cubic GaN(100) with an orthorhombic NiSi(001) overlayer / ML-r2SCAN+rVV10 (remark: this method failed a lab check) / work per unit area to separate the interface into two free surfaces 4.21 J/m²
chalcopyrite MgGeP2(001) with a tetragonal Cu2HgGeS4(110) overlayer / ML-r2SCAN+rVV10 (remark: this method failed a lab check) / work per unit area to separate the interface into two free surfaces 1.33 J/m²
P42/mnm RuO2(110) on C2/m As2Te3(100) / ML-r2SCAN+rVV10 (remark: this method failed a lab check) / work per unit area to separate the interface into two free surfaces 0.66 J/m²
Pnma NiSi(001) on Pnma Ca2Ge(001) / ML-r2SCAN+rVV10 (remark: this method failed a lab check) / work per unit area to separate the interface into two free surfaces 1.97 J/m²